RbFH·3H₂O in P2₁/c, Cu interstitial (Cuᵢ), in the growth that favours it most by ML-r2SCAN+rVV10 with HSE06 band edges (remark: further charges may be stable) → defect formation energy at mid-gap 1.73 eV
PbY₂S₄ in I-42d, H interstitial (Hᵢ) by an ML model of the study of a defect (r2SCAN, against HSE06's band edges) (remark: further charges may be stable) → defect formation enthalpy at mid-gap EF under the growth conditions most favourable to the defect 1.53 eV
Cu₂HgGeSeS₃ in Cm, substitutional As impurity at the Ge site (As_Ge), in the growth that favours it most by ML-r2SCAN with HSE06 band edges (remark: further charges may be stable) → defect formation energy at mid-gap 1.05 eV
cubic trimagnesium diphosphide, substitutional Li impurity at the Mg site (Li_Mg), in the growth that favours it most by ML-r2SCAN with HSE06 band edges (remark: further charges may be stable) → defect formation energy at mid-gap 0.80 eV